Learned estimates of DFT results for known or invented materials (not first-principles results)

Formula, Space group, Case, Method, Remark, Result
Sc4Ga2CoPdN2, P4/mmm, -, ML-r2SCAN, -, bulk modulus 139 GPa
Zr2Sn, P63/mmc, -, ML-r2SCAN, -, formation energy -0.5 eV per atom
Yb6Ce2ZnAg3, P3m1, -, ML-r2SCAN, -, formation energy -0.2 eV per atom
YPb2/GaN(0001) stack, -, -, ML-r2SCAN with HSE06 band edges, this method failed a lab check, electron barrier 1.0 eV
"glassy silicon yttrium tantalum oxide (Y/(Si+Y+Ta) = 0.22, Ta/(Si+Y+Ta) = 0.17)", -, -, an ML model of a learned potential, -, density 3.8 g/cm³
spinel CoMn2O4, -, -, ML-r2SCAN+U and HSE06, -, electronic permittivity 4.9
YNi2Sn, F-43m, -, ML-r2SCAN, -, estimated band gap 0.0 eV
glassy Ge-Hf-O (cation ratio Ge:Hf = 55:45), -, -, ML-r2SCAN+rVV10, a learned potential made the glass, density 6.3 g/cm³
Bi2ZnZrO6, Pba2, "(100) surface, from the bulk band edges", ML-HSE06, -, ionization potential 6.7 eV
amorphous Pd43Ta42Al15 oxide, -, -, ML-HSE06, a learned potential made the glass, estimated gap with tail states 3.9 eV
tetragonal LiYbF4, -, -, ML-r2SCAN, -, estimated band gap 1.2 eV
amorphous Al58Mg32La10 oxide, -, -, ML-r2SCAN, a learned potential made the glass, static dielectric constant 11
NiAl(110) in contact with LiTaO3(10−10) (lithium niobate structure), -, -, ML-r2SCAN+rVV10, this method failed a lab check, work of separation 1.0 J/m²
BaS3, Aea2, Fe_S defect, ML-r2SCAN+rVV10 with HSE06 band edges, further charges may be stable, transition level above valence band (0/-1) 1.5 eV
LiAcTiO4, P4/nmm, "(001)-oriented surface, from the bulk band edges", ML-HSE06, -, ionization potential 5.7 eV
Cs4Ba12ThCl18O7, P1, "(10-1)-oriented surface, from the bulk band edges", ML-r2SCAN, -, ionization potential 4.6 eV